ML-DFT (r2SCAN) predicts that Cu<sub>6</sub>Sr<sub>2</sub>P<sub>5</sub> (#139) has a rigidity modulus of 51 GPa.
ML-DFT (r2SCAN) predicts that non-crystalline Co<sub>0.53</sub>Nb<sub>0.36</sub>Zr<sub>0.11</sub> (remark: a learned potential made the glass) has a ΔE<sub>form</sub> of 0.04 eV/atom.